Estimates from a network trained on simulations for materials that may not exist

At the ML-HSE06 hybrid DFT level, Ni on the In site in tetragonal InPS4 (space group I-4, tetragonal) (remark: further charges may be stable) shows a transition level below conduction band (0/-1) of 2.6 eV. According to ML-r2SCAN with HSE06 band edges, a Cl self-interstitial in monoclinic ZnAu2Cl8 (space group P21/c, monoclinic) (remark: further charges may be stable) has a transition level below conduction band (0/-1) of 0.9 eV. According to ML-r2SCAN with HSE06 band edges, a monovacancy in cubic N (space group Fd-3m, cubic) (remark: further charges may be stable) has a transition level below conduction band (0/-1) of 2.8 eV. According to ML-r2SCAN+rVV10 with HSE06 band edges, an Y vacancy in monoclinic Y(NO3)3 (space group P21/c, monoclinic) (remark: further charges may be stable) has a transition level below conduction band (0/-1) of 3.6 eV. At the ML-HSE06 hybrid DFT level, C on the Sb site in cubic Al8SbAs7 (space group F-43m, cubic) (remark: further charges may be stable) shows a transition level below conduction band (0/-1) of 1.6 eV. According to ML-r2SCAN with HSE06 band edges, As on the Se site in cubic Zn4Se3S (space group P-43m, cubic) (remark: further charges may be stable) has a transition level below conduction band (0/-1) of 1.9 eV. At the ML-r2SCAN with HSE06 band edges level, Al on the Si site in triclinic Ca2TiSnSi2O10 (space group P-1, triclinic) (remark: further charges may be stable) shows a transition level below conduction band (0/-1) of 3.9 eV. At the ML-r2SCAN+rVV10 with HSE06 band edges level, F on the Te site in orthorhombic Te2SO7 (space group Pmn21, orthorhombic) (remark: further charges may be stable) shows a transition level below conduction band (0/-1) of 3.6 eV. At the ML-r2SCAN+rVV10 with HSE06 band edges level, Sb on the Sn site in triclinic CaSn2F6 (space group P-1, triclinic) (remark: further charges may be stable) shows a transition level below conduction band (0/-1) of 1.1 eV. According to ML-HSE06 hybrid DFT, Fe on Mg's site in Mg2PN3 (space group Cmc21) (remark: further charges may be stable) has a transition level below conduction band (0/-1) of 1.2 eV. At the ML-r2SCAN+rVV10 with HSE06 band edges level, C on the P site in orthorhombic GeP2 (space group Pbam, orthorhombic) (remark: further charges may be stable) shows a transition level below conduction band (0/-1) of 0.9 eV. At the ML-HSE06 hybrid DFT level, Ge on the P site in monoclinic K4MgP14 (space group P2/c, monoclinic) (remark: further charges may be stable) shows a transition level below conduction band (0/-1) of 1.7 eV. At the ML-HSE06 hybrid DFT level, Li on Ta's site in LiTa3O8 (space group R-3m) (remark: further charges may be stable) shows a transition level below conduction band (0/-1) of 3.2 eV. At the ML-HSE06 hybrid DFT level, Nd on the Ca site in orthorhombic Ca2Ge (remark: further charges may be stable; 4f levels left out) shows a transition level below conduction band (0/-1) of 0.0 eV. At the ML-r2SCAN+rVV10 with HSE06 band edges level, N on the Se site in monoclinic Si2SeS3 (space group Cm, monoclinic) (remark: further charges may be stable) shows a transition level below conduction band (0/-1) of 2.5 eV. At the ML-HSE06 hybrid DFT level, Zr on the Sm site in cubic Sm2O3 (space group Ia-3, cubic) (remark: further charges may be stable; 4f levels left out) shows a transition level below conduction band (0/-1) of 0.2 eV. At the ML-r2SCAN with HSE06 band edges level, Sc on Mg's site in SrMgF4 (space group Cmc21) (remark: further charges may be stable) shows a transition level below conduction band (0/-1) of 0.5 eV. According to ML-HSE06 hybrid DFT, N on O's site in Mg2MoO4(SiO3) (space group P21) (remark: further charges may be stable) has a transition level below conduction band (0/-1) of 3.0 eV. At the ML-HSE06 hybrid DFT level, F on the Se site in monoclinic SiSeS (space group P21/c, monoclinic) (remark: further charges may be stable) shows a transition level below conduction band (0/-1) of 1.4 eV. According to ML-HSE06 hybrid DFT, N on the O site in triclinic KBaPO4 (space group P1, triclinic) (remark: further charges may be stable) has a transition level below conduction band (0/-1) of 3.9 eV. According to ML-r2SCAN+rVV10 with HSE06 band edges, Nb on Mo's site in MoSeS (space group R3m) (remark: further charges may be stable) has a transition level below conduction band (0/-1) of 1.3 eV. According to ML-HSE06 hybrid DFT, C on the P site in trigonal AlSiP (space group P3m1, trigonal) (remark: further charges may be stable) has a transition level below conduction band (0/-1) of 1.6 eV. At the ML-r2SCAN+rVV10 with HSE06 band edges level, C on the Sb site in orthorhombic GaSbS3 (space group Pnma, orthorhombic) (remark: further charges may be stable) shows a transition level below conduction band (0/-1) of 1.6 eV. At the ML-r2SCAN with HSE06 band edges level, Fe on the Zn site in monoclinic Ba2ZnO3 (space group C2/c, monoclinic) (remark: further charges may be stable) shows a transition level below conduction band (0/-1) of 0.5 eV. According to ML-DD-RSH-CAM, Mg on Ga's site in GaAl2P3 (space group Cc) (remark: further charges may be stable) has a transition level below conduction band (0/-1) of 2.3 eV. According to ML-HSE06 hybrid DFT, Si on P's site in MgBeSn2P4 (space group I-4) (remark: further charges may be stable) has a transition level below conduction band (0/-1) of 1.2 eV. According to ML-HSE06 hybrid DFT, S on P's site in Ba8AgP5 (space group I-4) (remark: further charges may be stable) has a transition level below conduction band (0/-1) of 0.0 eV. According to ML-r2SCAN with HSE06 band edges, antisite Cu on the Ga sublattice in tetragonal CuGaGeS4 (space group I-4, tetragonal) (remark: further charges may be stable) has a transition level below conduction band (0/-1) of 2.0 eV. At the ML-r2SCAN with HSE06 band edges level, Au on the N site in orthorhombic Be2VN3 (space group Cmce, orthorhombic) (remark: further charges may be stable) shows a transition level below conduction band (0/-1) of 0.7 eV. According to ML-HSE06 hybrid DFT, Cl on the S site in monoclinic BS2 (space group P21/c, monoclinic) (remark: further charges may be stable) has a transition level below conduction band (0/-1) of 1.6 eV. According to ML-HSE06 hybrid DFT, N on the S site in monoclinic RhSnS (space group P21/c, monoclinic) (remark: further charges may be stable) has a transition level below conduction band (0/-1) of 0.4 eV. At the ML-r2SCAN with HSE06 band edges level, C on P's site in Ga2SiGeP6 (space group Cc) (remark: further charges may be stable) shows a transition level below conduction band (0/-1) of 1.4 eV.